Estimates, from a fitted model

Columns: ML-estimated volume per atom [Å³]; ML-estimated thermal conductivity [W/m·K]; ML-estimated modulus of compression [GPa]
Tl₃Nb₆OBr₁₇ = 27.4 0.9 23.4
YBi(PO₄)₂ = 12.99 2.2 94
K2TiO3 = 16.61 2.3 53
Ce₅Pd₃I = 27.8 1.2 46.0
Ca₅O₁₂Sb₃ [P-62m] = 12.76 3.7 130
Ba₅Ta₀.₉₇Nb₃.₀₃O₁₅ = 14.33 1.4 118
HfPd₈ [I4/mmm] = 15.12 47 188
SrFI₀.₈Br₀.₂ = 25.2 1.2 33.3
GeCrCuO₄ = 10.63 3.4 160
BaMg₂S₅N₄H₆ = 16.02 1.6 19.3
Cs₇Cr₃Cu₃Ge₂F₃₀ = 16.83 1.0 31.5
MnRu₃O₆ = 10.63 6.4 216
CuBRh = 11.10 20 186
Dy₃CuGeO₇ = 12.72 1.9 147
La₂CuAs₂H₆O₁₂ [Pbca] = 11.36 2.0 61
HoFe₂IO₄ = 15.47 3.8 95